# Output of a DFT surrogate for real and hypothetical materials

compound; space group; functional; daylight through a 10 nm film [%]
Cu₂Sc₃Si₄; C2/m, monoclinic; ML-r2SCAN meta-GGA; 25
Ga₅Al₄Nb₂Hf₅; I4/mmm, tetragonal; ML-r2SCAN meta-GGA; 22
PbY₆P₂Se₃; C2/m, monoclinic; ML-r2SCAN meta-GGA; 53
Ag₅In₆Zn₂Ba₂; I4/mmm, tetragonal; ML-r2SCAN meta-GGA; 26
MnIn5Ga; P4/mmm; ML-r2SCAN meta-GGA; 14
Mg₄Gd₃Ge₄; Immm, orthorhombic; ML-r2SCAN meta-GGA; 24
AgY₂Te₃; Immm, orthorhombic; ML-r2SCAN+rVV10; 52
Mg8Cu2Si; C2/m; ML-r2SCAN meta-GGA; 17
NiFe₃P₃; P-42m, tetragonal; ML-r2SCAN meta-GGA; 23
VMgLu₂Te₄; P4/mmm, tetragonal; ML-r2SCAN+rVV10; 64
Mg8RhAl2; C2/m; ML-r2SCAN meta-GGA; 15
Sc2SnGe2; P4/mbm; ML-r2SCAN meta-GGA; 20